Values estimated by a neural network

With ML-DFT (r2SCAN), we obtain for Ca2Ni2Zn [C2/c] a bulk elastic modulus of 63 GPa.

With ML-r²SCAN+rVV10, we obtain for Mn4VGe2Se14 [C2/m] (remark: without LO-TO splitting) a highest phonon wavenumber at q = 0 (without LO–TO splitting) of 296 cm-1.

Calculations on amorphous tantalum scandium gallium oxide (Sc/(Ta+Sc+Ga) = 0.44, Ga/(Ta+Sc+Ga) = 0.09) with ML-DFT (r2SCAN) (remark: a learned potential made the glass) yield an E_form of -3.1 eV atom⁻¹.

Calculations on Cu(001) in contact with spinel-structured MgAl2O4(001) with ML-r²SCAN+rVV10 with HSE06 band edges yield a φ_Bn of 3.1 eV.

Calculations on the MoB/GaN(000-1) contact with ML-DFT (r2SCAN) yield an interface energy E_int of 2.1 J/m2.

Calculations on the (211) surface of Ba4InSb4 [P-43n] with ML-DFT (r2SCAN) yield a surface energy γ of 0.5 J/m2.

Calculations on Na6Ta6Cd2O23 [Cm] with ML-HSE06 with spin-orbit coupling where it matters, over all directions yield an electron band mass of 1.8 m_e.

With ML-r²SCAN+rVV10, we obtain for amorphous zirconium hafnium lanthanum oxide (Hf/(Zr+Hf+La) = 0.23, La/(Zr+Hf+La) = 0.18) (remark: a learned potential made the glass) an elastic modulus of 127 GPa.

Calculations on ErBrCl2 [C2/m] with ML-r²SCAN+D4 yield a bulk elastic modulus of 12 GPa.

With ML-r²SCAN+rVV10, we obtain for amorphous silicon germanium lanthanum oxide (Ge/(Si+Ge+La) = 0.17, La/(Si+Ge+La) = 0.11) (remark: a learned potential made the glass) an E_form of -2.8 eV atom⁻¹.

With ML-DFT (r2SCAN), we obtain for Sr2CuAgP2 [P-6m2] an enthalpy of formation of -0.9 eV atom⁻¹.

With an ML model of the study of a defect (r²SCAN+rVV10, against HSE06's band edges), we obtain for interstitial H in ZnInAsSe [R3m] (remark: further charges may be stable) an energy of formation of the defect with the Fermi energy at the gap centre, in the growth limit that favours it of 1.5 eV.